ZnSiAl in Pnma by ML-r²SCAN → avg. Im ε_inter for λ from 800 to 2500 nm 48
Ti3Al8Ga2Ni3 in C2/m by ML-r²SCAN → avg. Im ε_inter for λ from 800 to 2500 nm 38
Ir2ZnIn2 in Cmcm by ML-r²SCAN → avg. Im ε_inter for λ from 800 to 2500 nm 29
Nb6CrRh in I4/mmm by ML-r²SCAN → avg. Im ε_inter for λ from 800 to 2500 nm 66
Al4In3Ga2Au6 in Pm by ML-r²SCAN → avg. Im ε_inter for λ from 800 to 2500 nm 46
TcPdSi in Pnma by ML-r²SCAN → avg. Im ε_inter for λ from 800 to 2500 nm 37
Ba4Sr14ZrNbTc in C2 by ML-r²SCAN → avg. Im ε_inter for λ from 800 to 2500 nm 29
TaGeAl in P4/nmm by ML-r²SCAN → avg. Im ε_inter for λ from 800 to 2500 nm 18
In3Zr2NbN6 in C2/m by ML-r²SCAN → avg. Im ε_inter for λ from 800 to 2500 nm 12
LaBe2 in Fd-3m by ML-r²SCAN → avg. Im ε_inter for λ from 800 to 2500 nm 51
Pd2Ag9Au in P-1 by ML-r²SCAN → avg. Im ε_inter for λ from 800 to 2500 nm 15
Fe2TaW3O12 in P-1 by ML-r²SCAN → avg. Im ε_inter for λ from 800 to 2500 nm 5
ZrCuAl2 in P4/mmm by ML-r²SCAN → avg. Im ε_inter for λ from 800 to 2500 nm 22
Y3As6Pd5Rh10 in C2 by ML-r²SCAN → avg. Im ε_inter for λ from 800 to 2500 nm 39
Co2AuAl in P4/mmm by ML-r²SCAN → avg. Im ε_inter for λ from 800 to 2500 nm 32
Cs4CaF5 in I4/m by ML-r²SCAN → avg. Im ε_inter for λ from 800 to 2500 nm 0
CaLa2Ti5SnN7 in P4/mmm by ML-r²SCAN → avg. Im ε_inter for λ from 800 to 2500 nm 23
Nb3Si4Ni6 in I4/mmm by ML-r²SCAN → avg. Im ε_inter for λ from 800 to 2500 nm 39
B3TiIn in Cmcm by ML-r²SCAN → avg. Im ε_inter for λ from 800 to 2500 nm 31
Mg2Pd3In2 in Im-3 by ML-r²SCAN → avg. Im ε_inter for λ from 800 to 2500 nm 34
MoPd5Pt6 in Immm by ML-r²SCAN → avg. Im ε_inter for λ from 800 to 2500 nm 87
Ba13O12 in Immm by ML-r2SCAN+U → avg. Im ε_inter for λ from 800 to 2500 nm 0
Sr2Mn5Si4 in Fmmm by ML-r²SCAN → avg. Im ε_inter for λ from 800 to 2500 nm 22
HfScGeAsPd4 in P-4m2 by ML-r²SCAN → avg. Im ε_inter for λ from 800 to 2500 nm 23
Ba2LaSr6 in P6/mmm by ML-r²SCAN → avg. Im ε_inter for λ from 800 to 2500 nm 29
Ce2GeO2 in Pmma by ML-r²SCAN → avg. Im ε_inter for λ from 800 to 2500 nm 14
Zr4Rh5Al in P4/m by ML-r²SCAN → avg. Im ε_inter for λ from 800 to 2500 nm 37
YFe2Cu in P6222 by ML-r²SCAN → avg. Im ε_inter for λ from 800 to 2500 nm 43
Ag3SbAs2Au6 in P-1 by ML-r2SCAN+rVV10 → avg. Im ε_inter for λ from 800 to 2500 nm 49
Au6CoAl in P4/mmm by ML-r²SCAN → avg. Im ε_inter for λ from 800 to 2500 nm 44
Zn6Cr5Ir in Immm by ML-r²SCAN → avg. Im ε_inter for λ from 800 to 2500 nm 29
Pd4Pt in R-3m by ML-r²SCAN → avg. Im ε_inter for λ from 800 to 2500 nm 49